Rough figures, taken from calculations and perturbed at random

approximate HSE06 run on monoclinic ZrO2, complex of substitutional Hf on the Zr sublattice and a Ti atom occupying a Zr site finished: energy released by the reaction Hf_Zr(0) + Ti_Zr(+1) → Hf_Zr–Ti_Zr(+1) = -0.09 eV
approximate HSE06 run on wurtzite GaN (P63mc), vacant Ga site finished: 0/-1 level relative to the VBM = 1.04 eV
approximate HSE06 run on beta-Ga2O3, In on Ga's site next to N on O's site finished: (+1/0) level measured from the valence band maximum = 1.37 eV
approximate HSE06 run on zinc-blende ZnTe, Te vacancy beside a vacancy on the Te site (remark: v_Te–v_Te can rearrange into a lower defect) finished: CBM-referenced depth of ε(+4/+2) = 1.92 eV
approximate r2SCAN run on SiO2, Sn_i in charge state +2, α-quartz (remark: The lowest form's or the saddle's largest moves, in the smaller cell and then in HSE06, add up to over 0.8 Å, so HSE06's value is less sure) finished: rate-limiting migration barrier (along [0 0 1]) = 0.27 eV
approximate HSE06 run on zinc-blende InP (F-43m), 1NN complex of a vacancy on the P sublattice with the V_In defect (remark: v_In(0) can rearrange into a lower defect; the host may rearrange around v_In(0); v_In can rearrange into a lower defect) finished: binding energy (positive if they attract) (v_In(0) + v_P(+1) → v_In–v_P(+1)) = 2.21 eV
approximate r2SCAN run on Si, Ta atom at an interstitial site with charge +1, diamond-cubic, unpaired electrons: 2 finished: migration barrier (in all three dimensions) = 2.04 eV
approximate HSE06 run on theta-Al2O3 (C2/m), N occupying one O site immediately neighbouring a single Hf atom replacing Al finished: ε(0/-1) above the valence band maximum = 5.94 eV
approximate HSE06 run on 4H-SiC (P63mc), Si on C's site next to vanadium (V, which isn't a vacancy) on Si's site finished: binding energy of the complex ((Si_C-vanadium_Si)^+ formed from Si_C^0 + vanadium_Si^+, positive = bound) = 1.01 eV
approximate HSE06 run on wurtzite AlN, N vacancy paired with a single C atom replacing N at nearest-neighbour distance finished: charge-conserving binding energy for C_N(-1) + v_N(0) → C_N–v_N(-1) = 0.37 eV
approximate HSE06 run on Hf0.5Zr0.5O2 in hafnia's polar orthorhombic form, with Hf and Zr in alternate (001) planes, vacancy left by a missing O atom and Sc substituting for Hf side by side finished: reaction energy gain for Sc_Hf(-1) + v_O(0) → Sc_Hf–v_O(-1) = 0.02 eV
approximate HSE06 run on rhombohedral perovskite LaAlO3, nearest-neighbour configuration of the Mg_Al substitutional defect and a vacancy on the O sublattice finished: association energy for Mg_Al(-1) + v_O(+2) → Mg_Al–v_O(+1) = 0.51 eV
approximate HSE06 run on InGaZnO4 (P2/m), nearest-neighbour configuration of Zn substituting for Ga and the V_Ga defect, an ordered alloy (remark: Zn_Ga–v_Ga(+1) can rearrange into a lower defect; the host may rearrange around Zn_Ga–v_Ga(+1); the host may rearrange around v_Ga(0); v_Ga can rearrange into a lower defect) finished: binding energy (positive if they attract) (Zn_Ga(+1) + v_Ga(0) → Zn_Ga–v_Ga(+1)) = 1.38 eV
approximate HSE06 run on wurtzite ZnO, nearest-neighbour pair of a vacancy on the O sublattice and a single Ag atom replacing Zn finished: complex binding energy for total charge +2 = 1.21 eV
approximate HSE06 run on HfSiO4 (I41/amd), P at a site normally held by Si immediately neighbouring the Si monovacancy (remark: P_Si–v_Si(-3) may not be converged; P_Si–v_Si can rearrange into a lower defect) finished: ε(0/-3) above the valence band maximum = 2.83 eV
approximate r2SCAN run on La2O3 (P-3m1), interstitial Zn diffusion, hexagonal, charge +2 (remark: The lowest form's or the saddle's largest moves, in the smaller cell and then in HSE06, add up to over 0.8 Å, so HSE06's value is less sure) finished: migration barrier (within the (0 0 1) plane) = 0.01 eV